Estimated by a model fitted to DFT

Formula, Theory, Remark, Work of separation [J/m²]
film of hexagonal VB2 (10-11) on cubic PtSn2 (111), estimated r2SCAN+rVV10, -, 1.46
film of cubic Xe (111) on rhombohedral Sb2Te2Se (0001), estimated r2SCAN+rVV10, -, 0.19
film of hexagonal CdSe (10-10) on rhombohedral BaTiF6 (11-20), estimated r2SCAN+rVV10, -, 0.26
film of cubic LaSn3 (100) on CaFe2O4-type SrY2O4 (001), estimated r2SCAN+rVV10, this method failed a lab check: work of separation, 1.18
I-4 ZnAl2Se4(001) on Fd-3m MgAl2O4(100), estimated r2SCAN+rVV10, -, 1.68
film of cubic HfN (100) on bcc Ra (100), estimated r2SCAN+rVV10, -, 0.66
F-43m GaN(100) on P-3m1 SnS2(0001), estimated r2SCAN+rVV10, -, 0.61
film of bcc V (110) on orthorhombic LaRh (001), estimated r2SCAN+rVV10, -, 3.12
film of tetragonal NbTe4 (100) on orthorhombic Sr2PdO3 (001), estimated r2SCAN+rVV10, this method failed a lab check: work of separation, 0.51
film of tetragonal Mn2Au (110) on orthorhombic YGe (010), estimated r2SCAN+rVV10, -, 2.3
MgO (001)/In (101) interface, estimated r2SCAN+rVV10, this method failed a lab check: a work of adhesion's change between two substrates, 0.4
I41/amd YPO4(100) on I41/amd LuPO4(100), estimated r2SCAN+rVV10, -, 1.93
P63/mmc V2AlC(0001) on P4/mbm Hf3Si2(100), estimated r2SCAN+rVV10, -, 4.16
film of hexagonal Zr5Al3C (10-11) on rhombohedral Sr2NI (10-14), estimated r2SCAN+rVV10, this method failed a lab check: work of separation, 1.58
film of tetragonal XeF2 (101) on cubic GaAs (100), estimated r2SCAN+rVV10, -, 1.11
film of tetragonal SnF4 (001) on rhombohedral Ba2PCl (10-14), estimated r2SCAN+rVV10, -, 0.63
film of orthorhombic Ta3N5 (001) on cubic ZnGa2O4 (111), estimated r2SCAN+rVV10, -, 2.71
P63/mmc Ru(10-10) on I4/mmm In(110), estimated r2SCAN+rVV10, -, 3.14
film of trigonal AgScSe2 (0001) on tetragonal SrMoO4 (112), estimated r2SCAN+rVV10, -, 0.52
P-6m2 WC(10-11) on P63/mmc Zn(0001), estimated r2SCAN+rVV10, -, 2.8
film of β-Mo2N (001) on tetragonal CdZnTe2 (100) [zincblende (110)], estimated r2SCAN+rVV10, this method failed a lab check: work of separation, 1.55
film of hexagonal Co (10-11) on cubic LaPb3 (110), estimated r2SCAN+rVV10, -, 2.31
Fm-3m TbAs(100) on Ibam SiSe2(110), estimated r2SCAN+rVV10, this method failed a lab check: work of separation, 0.31
P6/mmm TaB2(10-12) on Fmmm Cs2P3(111), estimated r2SCAN+rVV10, this method failed a lab check: work of separation, 1.55
film of hexagonal WSe2 (0001) on hexagonal AgCoO2 (0001), estimated r2SCAN+rVV10, -, 0.93
YSi (010)/Al (111) interface, estimated r2SCAN+rVV10, "this method has passed no lab check, and failed one on pairs that react", 1.8
film of tetragonal Ta4N5 (100) on hexagonal Ta2AlC (0001), estimated r2SCAN+rVV10, -, 3.88
film of fcc Pt (111) on wurtz-stannite Cu2HgSiS4 (010), estimated r2SCAN+rVV10, this method failed a lab check: work of separation, 1.51
film of tetragonal WSi2 (101) on rock-salt NaI (110), estimated r2SCAN+rVV10, this method failed a lab check: work of separation, 0.4
film of cubic ThN (100) on hexagonal Dy (0001), estimated r2SCAN+rVV10, -, 2.16
film of orthorhombic Hf3AlN (001) on hexagonal Pm (0001), estimated r2SCAN+rVV10, -, 2.59
P63/mmc V2AlC(0001) on P4/mmm NbIr(110), estimated r2SCAN+rVV10, -, 5.6